Machine-learning estimates

Within ML-r2SCAN meta-GGA, a (101̄1) slab of Be₁₂MgC₅N₂ in R3̄m, #166 (from the bulk band edges) is found to have a valence band maximum below the vacuum level of 3.46 eV.
Within ML-HSE06 hybrid DFT, a (1̄11) slab of CrInZnS₄ in P1, #1 (from the bulk band edges) is found to have a valence band maximum below the vacuum level of 6.77 eV.
Within ML-r2SCAN meta-GGA, a (112̄1) slab of Mn₂CaSb₂ in P3̄m1, #164 (from the bulk band edges) is found to have a valence band maximum below the vacuum level of 4.05 eV.
The (001) surface of K3Mg2F7 in I4/mmm (from the bulk band edges) was studied in ML-HSE06 hybrid DFT, where its valence band maximum below the vacuum level equals 7.71 eV.
A (110) slab of GaMg₂Ge₂P₅ in C222₁, #20 (from the bulk band edges) was studied in ML-HSE06 hybrid DFT, where its valence band maximum below the vacuum level equals 5.62 eV.
Within ML-r2SCAN meta-GGA, a (210) slab of Al₄Ca₃Sr₃As₈ in Fm3̄m, #225 (from the bulk band edges) is found to have a valence band maximum below the vacuum level of 3.68 eV.
Within ML-r2SCAN meta-GGA, the (10-13) surface of Cu3PO4 in P-3m1 (from the bulk band edges) is found to have a valence band maximum below the vacuum level of 5.11 eV.
Within ML-HSE06 hybrid DFT, a (100) slab of Al₂Si₂O₇ in Aea2, #41 (from the bulk band edges) is found to have a valence band maximum below the vacuum level of 9.71 eV.
Within ML-HSE06 hybrid DFT, the (001) surface of CaSnVF6 in P-1 (from the bulk band edges) is found to have a valence band maximum below the vacuum level of 4.51 eV.
A (202̄1) slab of cesium magnesium triiodide (CsMgI₃) in P6₃/mmc, #194 (from the bulk band edges) was studied in ML-r²SCAN+rVV10, where its valence band maximum below the vacuum level equals 6.02 eV.
A (202̄1) slab of MgNa₂Ge in P6₃/mmc, #194 (from the bulk band edges) was studied in ML-r2SCAN meta-GGA, where its valence band maximum below the vacuum level equals 2.75 eV.
A (100) slab of RuBiO₃ in Pnma, #62 (from the bulk band edges) was studied in ML-HSE06 hybrid DFT, where its valence band maximum below the vacuum level equals 5.14 eV.
The (100) surface of Ba3Y2Cu2PdO10 in C2/m (from the bulk band edges) was studied in ML-HSE06 hybrid DFT, where its valence band maximum below the vacuum level equals 4.65 eV.
A (101̄) slab of SnNiAg₂F₈ in P2/m, #10 (from the bulk band edges) was studied in ML-HSE06 hybrid DFT, where its valence band maximum below the vacuum level equals 7.55 eV.
Within ML-HSE06 hybrid DFT, a (120) slab of SnMg₂SiN₄ in Pmn2₁, #31 (from the bulk band edges) is found to have a valence band maximum below the vacuum level of 5.49 eV.
Within ML-r²SCAN+U, a (1̄12) slab of Cr₂Li₆O₇ in P1̄, #2 (from the bulk band edges) is found to have a valence band maximum below the vacuum level of 4.49 eV.
Within ML-r²SCAN+rVV10, a (010) slab of BrOF₃ in P2₁2₁2₁, #19 (from the bulk band edges) is found to have a valence band maximum below the vacuum level of 8.89 eV.
Within ML-r2SCAN meta-GGA, a (112) slab of MgB₂C₂ in Cmce, #64 (from the bulk band edges) is found to have a valence band maximum below the vacuum level of 4.76 eV.
Within ML-r2SCAN meta-GGA, the (111) surface of Ba3(CO3)F4 in Pnma (from the bulk band edges) is found to have a valence band maximum below the vacuum level of 5.29 eV.
Within ML-r²SCAN+rVV10, a (103) slab of Ag₂BaS₂ in I4₁/amd, #141 (from the bulk band edges) is found to have a valence band maximum below the vacuum level of 5.01 eV.
The (110) surface of Sc2ZrS5 in Pnma (from the bulk band edges) was studied in ML-r2SCAN meta-GGA, where its valence band maximum below the vacuum level equals 5.98 eV.
Within ML-r2SCAN meta-GGA, a (112̄6) slab of HfLu₂O₄Se in R3̄m, #166 (from the bulk band edges) is found to have a valence band maximum below the vacuum level of 5.09 eV.
A (001) slab of MoNiMg₂O₆ in C2/m, #12 (from the bulk band edges) was studied in ML-r²SCAN+U, where its valence band maximum below the vacuum level equals 6.43 eV.
Within ML-r²SCAN+U, a (100) slab of FeBa₂S₃F in P4/nmm, #129 (from the bulk band edges) is found to have a valence band maximum below the vacuum level of 4.77 eV.